Surrogate-model predictions

GaSb (space group F-43m), interstitial Ni diffusion, zinc-blende, charge +1 by ML-predicted r2SCAN => migration barrier 0.22 eV
In2O3 (space group Ia-3), diffusing Mo interstitials, q = +2, bixbyite by ML-predicted HSE06 => migration barrier 1.67 eV
wurtzite ZnO, substitutional Fe on the Zn sublattice diffusing with a Zn vacancy in charge state -1 by ML-predicted r2SCAN => migration barrier 1.09 eV
SiC (space group F-43m), Mo migration by the interstitial mechanism, 3C, charge +2 by ML-estimated r2SCAN => hopping barrier for long-range diffusion 2.58 eV
rock-salt MgO, +4 state of the interstitial Ge atom by ML-HSE06 => kinetic barrier to long-range diffusion 2.54 eV
ZrO2 (space group P21/c), mobile interstitial Co in the 0 charge state, monoclinic by estimated HSE06 => hopping barrier for long-range diffusion 2.07 eV
CaF2 (space group Fm-3m), Br migration by the interstitial mechanism, fluorite-type, charge -1 by surrogate r2SCAN => long-range migration barrier 0.79 eV
TaC (space group Fm-3m), K on the C site paired with a C vacancy, rock-salt by ML-estimated r2SCAN => migration barrier 3.95 eV
AlN (space group P63mc), Sb_Al–V_Al pair [-1], wurtzite by surrogate HSE06 => activation energy for migration 3.03 eV
Y3Al5O12 (space group Ia-3d), B migration by the interstitial mechanism, garnet, charge +1 by ML-r2SCAN => migration enthalpy 1.17 eV
rhombohedral YOF, +2 state of the Ba interstitial by ML-HSE06 => diffusion barrier 1.95 eV
La2O3, Cl_O–V_O complex, q = +3, hexagonal by ML-predicted r2SCAN => migration energy 0.85 eV